# Properties predicted by machine learning

ScIBr2 [C2/m], (310) surface / ML-r2SCAN+rVV10 / specific surface energy: 0.17 J/m2